Estimates, from a fitted model

compound | ML-estimated electrical resistivity [μΩ·cm]
LaNi11 (#71) is 22
Zr0.2Ti2.8SiC2 is 29
ZnLuGe is 70
zirconium monogermanide is 74
SmCr2Ga6 is 75
Ga136Na24 is 30
CuSrPO is 130
NdAl4Si2Au is 44
Au2Sn2Co is 35
In3Sr2C is 110
Ni3As7 (#229) is 33
Ga5Fe6 is 120
Ba0.25Sr0.75 is 36
NiCa2Ge is 90
TiCuRh2 is 25
SnRhCu2 is 16
Eu2P5Au6 is 90
Al2Ge is 21
DyB2Co2C is 52
Ru3Ga2Sc is 48
SrFe2As0.3P1.7 is 110
SrCu2Pb2 is 23
Ni6Eu is 28
Sc3Ge3Au2 is 74